| formula | space group | functional | interband ε2 (3 eV) |
|---|---|---|---|
| BaSrZnTaO6 | Pm | ML-r²SCAN | 0.217 |
| NdPtSn | Pnma | ML-r²SCAN | 11.4 |
| Ni5AuAs2 | Immm | ML-r²SCAN | 10.4 |
| Sc2Ni2Sn2IrRu | Cmmm | ML-r²SCAN | 14.5 |
| La3Y3Si4Ni6As8 | Amm2 | ML-r²SCAN | 12.9 |
| PdCuSb | P21/c | ML-r²SCAN | 11.6 |
| FeGa4Cu | I4/mcm | ML-r²SCAN | 22.2 |
| Cu6ZnSn | Fm-3m | ML-r²SCAN | 10.0 |
| SrAgGe | Pnma | ML-r²SCAN | 12.8 |
| NiAl3Ge3 | Cmmm | ML-r²SCAN | 23.6 |
| La4ZnIn3 | P4/mmm | ML-r²SCAN | 9.7 |
| Sr2Pd2Cu | Immm | ML-r²SCAN | 8.2 |
| O6Mg2NiCo | R3m | ML-r²SCAN | 5.50 |
| CaCu3Pd2Au | P-31m | ML-r²SCAN | 9.5 |
| Mg4Sc5Al | P4/mmm | ML-r²SCAN | 8.2 |
| PdCr5 | F-43m | ML-r²SCAN | 22.3 |
| LaCr2C2 | I4/mmm | ML-r²SCAN | 10.8 |
| Hf3Zr2Cu3SnS12 | Imma | ML-r²SCAN | 7.27 |
| Y3Hf10Zr8N15 | P-42m | ML-r²SCAN | 7.51 |
| TaTc10 | C2/m | ML-r²SCAN | 30.3 |
| Ca2Pt8Sb | Amm2 | ML-r²SCAN | 11.3 |
| Sc3Ru2Si3 | Cmcm | ML-r²SCAN | 13.8 |
| CdGeAsP | R3m | ML-r²SCAN+rVV10 | 9.9 |
| ScSbTe | Pmmn | ML-r²SCAN+rVV10 | 15.4 |